Within ML-r²SCAN, Al2MoB4 in Immm is found to have an interband ε2 (2 eV) of 12.8.

Within ML-r2SCAN+rVV10 and r2SCAN, TaAu3S4 in P-43m is found to have a largest longitudinal g of 75 mV m/N.

Bi2Ag4Sr in Ama2 was studied in ML-r²SCAN, where its interband ε2 (1.5 eV) equals 22.4.

amorphous B58Ti15Si14Zr13 oxynitride with 44% N was studied in ML-r2SCAN with HSE06's shift (remark: a learned potential made the glass; this method failed a lab check), where its refractive index at 633 nm equals 1.988.

AlHg2AgSe4 in I-42m was studied in ML-r2SCAN+rVV10, where its zero point energy equals 25.2 meV/atom.

Ge20H18N4NiO6 in P-1 was studied in ML-r2SCAN+rVV10, where its elastic constant (C44) equals 14.3 GPa.

Within ML-r2SCAN+rVV10, Fm-3m Ca(111) on Pbcn Mo2C(111) is found to have a contact potential of -1.04 eV.

Sn8Cu7MgCa7Sr in Pnma was studied in ML-r²SCAN, where its states at Fermi level with spin-orbit coupling equals 0.386 per eV per atom.